Calculated results with some random noise added

| formula | space group | case | method | remark | result |
|---|---|---|---|---|---|
| c-Si | - | extra O atom between lattice sites directly beside one C atom in place of a host Si atom | approximate HSE06 | - | binding energy (positive if they attract) (between neutral defects) 0.37 eV |
| crystalline InGaZnO4, with Ga and Zn ordered in rows | - | O interstitial and the Si_Ga substitutional defect side by side | approximate HSE06 | - | association energy for Si_Ga(+1) + O_i(0) → Si_Ga–O_i(+1) 0.4 eV |
| α-GaN | - | P substituting for N beside Be at a Ga site | approximate HSE06 | Be_Ga–P_N can rearrange into a lower defect | +1/0 level relative to the VBM 1.16 eV |
| Hf0.5Zr0.5O2 in hafnia's polar orthorhombic form, with Hf and Zr in alternate (001) planes | - | Al replacing a Hf atom next to a Sc atom occupying a Hf site | approximate HSE06 | the host may rearrange around Al_Hf–Sc_Hf(0) | 0/-2 ionization level above the VBM 1.42 eV |
| monoclinic Ga2O3 | - | complex of carbon in place of one oxygen atom and iron in place of one gallium atom | approximate HSE06 | - | -1/-2 level relative to the VBM 4.47 eV |
| quartz-type GeO2 | - | Ga interstitial carrying total charge +3 | approximate HSE06 | - | hopping barrier for long-range diffusion (along [0 0 1]) 0.17 eV |
| alpha-Al2O3 | R-3c | substitutional N on the O site next to N on the O sublattice | approximate HSE06 | the host may rearrange around N_O–N_O(+3) | (+3/+2) level measured from the valence band maximum 0.42 eV |
| bulk 2H-MoS2 | - | 1NN complex of a vacant S site with a single S vacancy | approximate HSE06 | - | binding energy (positive if they attract) (between neutral defects) 0.08 eV |
| wurtzite AlN | P63mc | Zn_Al substitution | approximate HSE06 | - | +1/0 charge-state transition energy above the VBM -0.16 eV |
| AlAs | F-43m | P hopping via vacancies, zinc-blende, on As's site, paired with a vacancy of As, charge -1 | approximate HSE06 | - | rate-limiting migration barrier (in all three dimensions) 2.49 eV |
| β-Si3N4 | - | Hf occupying one Si site as a nearest neighbour of Hf at a site normally held by Si | approximate HSE06 | some electrons of Hf_Si–Hf_Si(-3) may be the host's own; some electrons of Hf_Si(-2) may be the host's own | binding energy (attraction positive) for Hf_Si(-2) + Hf_Si(-1) → Hf_Si–Hf_Si(-3) -0.26 eV |
| cubic BAs | - | V_As-V_B pair | approximate HSE06 | v_As–v_B can rearrange into a lower defect; v_As(+1) can rearrange into a lower defect | binding energy (positive if they attract) (v_As(+1) + v_B(-1) → v_As–v_B(0)) 2.16 eV |
| ZB GaAs | - | Sn_Ga-V_As pair | approximate HSE06 | Sn_Ga–v_As(-1) can rearrange into a lower defect; Sn_Ga–v_As can rearrange into a lower defect; v_As can rearrange into a lower defect | binding energy (Fermi level at the conduction band's bottom) 1.31 eV |
| 4H-SiC | P63mc | Ge_Si substitutional defect next to a single S atom replacing C | approximate HSE06 | - | position of the +2/+1 level above the VBM 2.65 eV |
| monoclinic ZrO2 | P21/c | N on the O sublattice and substitutional F on the O site side by side | approximate HSE06 | - | position of the 0/-1 level above the VBM 5.16 eV |
| α-quartz SiO2 | - | N substituting for O and the Cu_i defect on neighbouring sites | approximate HSE06 | - | transition level below conduction band (+2/+1) 6.95 eV |
| HfO2 | Pca21 | Si_Hf-Ta_Hf pair | approximate HSE06 | - | complex binding energy, Si_Hf(-1) + Ta_Hf(0) → Si_Hf–Ta_Hf(-1) 0.33 eV |
| TiO2 | P42/mnm | Sr migration by the vacancy mechanism, rutile, on Ti's site, paired with a vacancy of Ti, charge -6 | approximate r2SCAN | The guest and the vacancy have formal charges of one sign, so they may repel, and be kept together only by the definition | energy barrier for diffusion (excluding formation) (in all three dimensions) 2.19 eV |
| diamond | - | extra, interstitial H atom beside Ge in place of one C atom | approximate HSE06 | Ge_C–H_i(0) is lower with its parts further apart | binding energy evaluated at mid-gap -0.15 eV |
| rutile SnO2 | - | N interstitial in the +3 charge state | approximate HSE06 | - | long-range migration barrier (along [0 0 1]) 0.62 eV |
| cubic Y2O3 | Ia-3 | nearest-neighbour configuration of the Al-on-Y substitution and F at a site normally held by O | approximate HSE06 | - | position of the 0/-1 level above the VBM 5.33 eV |
| SiGe, ordered as zinc blende (the real alloy is random) | - | vacancy left by a missing Ge atom next to As substituting for Si | approximate HSE06 | As_Si–v_Ge(0) can rearrange into a lower defect; As_Si–v_Ge(-1) can rearrange into a lower defect | ε(0/-1) − E_V 0.17 eV |